Approximate values from a learned model for known or invented materials

compound  space group  theory  estimated energy band gap [eV]
PdRuV  P4/nmm  ML-HSE06 hybrid DFT  0.00